Surrogate-model predictions

At the estimated r²SCAN+rVV10 level, NbN(100) (Fm-3m) with a Nb(110) (Im-3m) overlayer shows a work of separation of 3.18 J/m².
At the estimated r²SCAN+rVV10 level, FeAs2(101) (Pnnm) with a CuAu(101) (P4/mmm) overlayer (remark: this method failed a lab check: work of separation) shows a work of separation of 2.09 J/m².
According to estimated r²SCAN+rVV10, ScSe(100) (Fm-3m) with a Bi(0001) (R-3m) overlayer has a work of separation of 0.6 J/m².
According to estimated r²SCAN+rVV10, Al(111) on SnO2(100) (rutile structure) (remark: this method failed a lab check: a work of adhesion's change between two substrates) has a work of separation of 3.29 J/m².
According to estimated r²SCAN+rVV10, SnO2(110) (P42/mnm) with a Ni5Ge3(100) (C2) overlayer (remark: this method failed a lab check: work of separation) has a work of separation of 2.05 J/m².
At the estimated r²SCAN+rVV10 level, TaN(10-10) (P-6m2) with an YSi(010) (Cmcm) overlayer shows a work of separation of 2.23 J/m².
At the estimated r²SCAN+rVV10 level, Fm-3m LiF(100) on Cmc21 Si2N2O(110) shows a work of separation of 1.04 J/m².
At the estimated r²SCAN+rVV10 level, I4/mmm La2BiO2(101) on P-3m1 SiTe2(10-10) shows a work of separation of 1.48 J/m².
According to estimated r²SCAN+rVV10, CaSe(100) (Fm-3m) with an AgInTe2(001) (I-42d) overlayer has a work of separation of 0.25 J/m².
At the estimated r²SCAN+rVV10 level, W2B(101) (I4/mcm) with a LaMg3(111) (Fm-3m) overlayer shows a work of separation of 3.08 J/m².
At the estimated r²SCAN+rVV10 level, ErSb(100) (Fm-3m) with a Nb6C5(11-1) (C2/m) overlayer shows a work of separation of 2.02 J/m².
At the estimated r²SCAN+rVV10 level, Na3OCl(110) (Pm-3m) with a Bi2S3(100) (Pnma) overlayer shows a work of separation of 0.73 J/m².
At the estimated r²SCAN+rVV10 level, ZnS(100) (F-43m) with a Na2O(110) (Fm-3m) overlayer shows a work of separation of 1.18 J/m².
At the estimated r²SCAN+rVV10 level, Cmcm La3TaO7(100) on Fm-3m LiCl(100) shows a work of separation of 0.4 J/m².
According to estimated r²SCAN+rVV10, ZrTe(10-10) (P-6m2) with a V2GaC(0001) (P63/mmc) overlayer has a work of separation of 2.3 J/m².
At the estimated r²SCAN+rVV10 level, Y3Ge5(010) (Fdd2) with a Ra(110) (Im-3m) overlayer shows a work of separation of 1.2 J/m².
According to estimated r²SCAN+rVV10, SrRuO3(010) (Pnma) with a NdPt2(100) (Fd-3m) overlayer has a work of separation of 4.68 J/m².
At the estimated r²SCAN+rVV10 level, YCuS2(100) (Pnma) with a ThN(111) (Fm-3m) overlayer (remark: this method failed a lab check: work of separation) shows a work of separation of 1.57 J/m².
At the estimated r²SCAN+rVV10 level, LiTl(111) (Pm-3m) with an YNi2(111) (Fd-3m) overlayer shows a work of separation of 2.4 J/m².
At the estimated r²SCAN+rVV10 level, CrSi2(10-10) (P6222) with a GaP(110) (F-43m) overlayer shows a work of separation of 1.83 J/m².
At the estimated r²SCAN+rVV10 level, Li2Se(110) (Fm-3m) with a TaN(100) (Fm-3m) overlayer (remark: this method failed a lab check: work of separation) shows a work of separation of 0.93 J/m².
According to estimated r²SCAN+rVV10, Ba2MgWO6(111) (Fm-3m) with a NdBO3(011) (Pnma) overlayer has a work of separation of 1.85 J/m².
According to estimated r²SCAN+rVV10, ScNiBi(110) (F-43m) with a LaAlO3(11-20) (R-3c) overlayer has a work of separation of 1.12 J/m².
At the estimated r²SCAN+rVV10 level, ZrRu(111) (Pm-3m) with a Ta4AlC3(0001) (P63/mmc) overlayer shows a work of separation of 4.62 J/m².